Estimated by a model fitted to DFT

monoclinic HfO2 in P21/c, Lu on Hf's site next to Sn on Hf's site | ML-estimated HSE06 | binding energy of the complex (n-type limit, E_F = E_c, positive means attraction): -0.32 eV
α-Al₂O₃ in #167, Se_O-V_Al associate | ML-predicted HSE06 | binding energy of the complex (Se_O²⁺ + V_Al⁰ ⇌ (Se_O-V_Al)²⁺, positive means attraction): 6.08 eV
4H-SiC in #186, Mg_Si-Cuᵢ associate | estimated HSE06 | binding energy of the complex (p-type limit, E_F = E_v, positive means attraction): 0.6 eV
monoclinic ZrO₂ in #14, La_Zr-Sn_Zr associate | ML-predicted HSE06 | binding energy of the complex (neutral pair from neutral constituents, positive means attraction): 0.43 eV